Estimates for ideal, clean interfaces

compound & method & remark & work of separation (WoS) [J m⁻²] \\
\hline
Pm-3m ScAl3(110) on Fm-3m NaCl(100) & estimated r2SCAN+rVV10 & this method failed a lab check: work of separation & 0.5 \\
I4/mcm W5Si3(110) deposited on R-3m RbLaS2(10-11) & estimated r2SCAN+rVV10 & this method failed a lab check: work of separation & 0.9 \\
Pm-3n Mo3Si(110) deposited on Fm-3m Rb2PtCl6(110) & estimated r2SCAN+rVV10 & this method failed a lab check: work of separation & 1.9 \\
Pnma SrRuO3(100) deposited on Pm-3m KMgH3(110) & estimated r2SCAN+rVV10 & this method failed a lab check: work of separation & 2.9 \\
C2/m TiO(001) on P63/mmc Zr(0001) & estimated r2SCAN+rVV10 & - & 2.8 \\
C2/m Ni3Sn4(001) on Pm-3m HfIr3(100) & estimated r2SCAN+rVV10 & - & 4.6 \\
P63/mmc Ti2InN(0001) deposited on R-3m Ge4As2Te7(0001) & estimated r2SCAN+rVV10 & this method failed a lab check: work of separation & 2.4 \\
Fm-3m Ni(110) on Pnma PtGe(001) & estimated r2SCAN+rVV10 & - & 3.4 \\
Fm-3m Ag(111) on P42/mnm GeO2(101) & estimated r2SCAN+rVV10 & this method failed a lab check: work of separation & 1 \\
F-43m AgI(110) deposited on P-4m2 HgCdTe2(100) [zincblende (110)] & estimated r2SCAN+rVV10 & - & 0.6 \\
P42/mnm RuO2(100) deposited on I41/amd Mo2N(001) & estimated r2SCAN+rVV10 & - & 3.5 \\
Cmcm La3TaO7(100) deposited on P4/nmm CaHBr(001) & estimated r2SCAN+rVV10 & - & 0.3 \\
Im-3m Cs(111) on Fm-3m TiN(100) & estimated r2SCAN+rVV10 & - & 0.3 \\
P6/mmm YGa2(11-20) deposited on P-6m2 MoP(10-11) & estimated r2SCAN+rVV10 & - & 3 \\
P63/mmc Tl(0001) deposited on Fdd2 Ba3P4(100) & estimated r2SCAN+rVV10 & this method failed a lab check: work of separation & 0.8 \\
P42/mbc SeO2(100) on P63/mmc MnTe(10-12) & estimated r2SCAN+rVV10 & - & 0.7 \\